# Predictions of a model fitted to DFT for possibly hypothetical materials

ML-r2SCAN meta-GGA run on Ti4O5N2 (I4cm), at 300 K finished: isotopically pure lattice thermal conductivity = 5.0 W/(m K)
ML-r²SCAN+rVV10 run on CdSe4Sr3 (No. 65), at 300 K finished: isotopically pure lattice thermal conductivity = 2.28 W/(m K)
ML-r2SCAN meta-GGA run on O5RuScZr (No. 14), at 300 K finished: isotopically pure lattice thermal conductivity = 9.0 W/(m K)
ML-r2SCAN meta-GGA run on La2Mo2O13Zr2 (No. 150) finished: mean lattice thermal conductivity with one isotope of each element at 300 K by the Boltzmann equation in r2SCAN = 1.25 W/(m K)
ML-r2SCAN meta-GGA run on dibismuth trimolybdenum dodecaoxide (No. 14), at 300 K finished: isotopically pure lattice thermal conductivity = 0.97 W/(m K)
ML-r2SCAN meta-GGA run on As4Ga2HgSi (No. 121), temperature: 300 finished: mean lattice thermal conductivity with one isotope of each element at 300 K by the Boltzmann equation in r2SCAN = 5.5 W/(m K)
ML-r²SCAN+rVV10 run on EuSe4Y2 (No. 62) finished: mean lattice thermal conductivity with one isotope of each element at 300 K by the Boltzmann equation in r2SCAN = 2.23 W/(m K)
ML-r2SCAN meta-GGA run on Ca23Hf4MnO32 (No. 65) finished: mean lattice thermal conductivity with one isotope of each element at 300 K by the Boltzmann equation in r2SCAN = 6.9 W/(m K)
ML-r2SCAN meta-GGA run on Ge2K2O7Zn2 (No. 40) finished: mean lattice thermal conductivity with one isotope of each element at 300 K by the Boltzmann equation in r2SCAN = 1.41 W/(m K)
ML-r²SCAN+rVV10 run on Mg2S3Sr (No. 164), at 300 K finished: isotopically pure lattice thermal conductivity = 4.0 W/(m K)
ML-r2SCAN meta-GGA run on lanthanum(III) telluride (No. 70) finished: mean lattice thermal conductivity with one isotope of each element at 300 K by the Boltzmann equation in r2SCAN = 1.85 W/(m K)
ML-r2SCAN meta-GGA run on F6OSr4 (No. 137) finished: mean lattice thermal conductivity with one isotope of each element at 300 K by the Boltzmann equation in r2SCAN = 5.2 W/(m K)
ML-r2SCAN meta-GGA run on TiGe2O6 (P-31m) finished: mean lattice thermal conductivity with one isotope of each element at 300 K by the Boltzmann equation in r2SCAN = 17.4 W/(m K)
ML-r2SCAN meta-GGA run on B2Cs2LaNaO6 (No. 57), at 300 K finished: isotopically pure lattice thermal conductivity = 0.93 W/(m K)
ML-r2SCAN meta-GGA run on TiOF2 (C2221), at 300 K finished: isotopically pure lattice thermal conductivity = 4.1 W/(m K)
ML-r²SCAN+U run on HfO3Ra (No. 148), at 300 K finished: isotopically pure lattice thermal conductivity = 3.7 W/(m K)
ML-r2SCAN meta-GGA run on O4PbPd (No. 65), at 300 K finished: isotopically pure lattice thermal conductivity = 19.2 W/(m K)
ML-r2SCAN meta-GGA run on Cu4Gd4LaO13Tl (No. 4), at 300 K finished: isotopically pure lattice thermal conductivity = 2.45 W/(m K)
ML-r2SCAN meta-GGA run on beta-beryllium nitride, temperature: 300 finished: mean lattice thermal conductivity with one isotope of each element at 300 K by the Boltzmann equation in r2SCAN = 48 W/(m K)
ML-r2SCAN meta-GGA run on Nb2O7Sn (No. 11), at 300 K finished: isotopically pure lattice thermal conductivity = 5.9 W/(m K)
ML-r²SCAN+rVV10 run on cadmium silicon phosphide (No. 122) finished: mean lattice thermal conductivity with one isotope of each element at 300 K by the Boltzmann equation in r2SCAN = 13.5 W/(m K)
ML-r2SCAN meta-GGA run on As6Ge3Rb2Sn (No. 15), temperature: 300 finished: mean lattice thermal conductivity with one isotope of each element at 300 K by the Boltzmann equation in r2SCAN = 0.96 W/(m K)
ML-r2SCAN meta-GGA run on CoDy3Ga3S3Se7 (No. 173) finished: mean lattice thermal conductivity with one isotope of each element at 300 K by the Boltzmann equation in r2SCAN = 0.82 W/(m K)
ML-r2SCAN meta-GGA run on Ba2CuO2Cl (R-3m), at 300 K finished: isotopically pure lattice thermal conductivity = 3.7 W/(m K)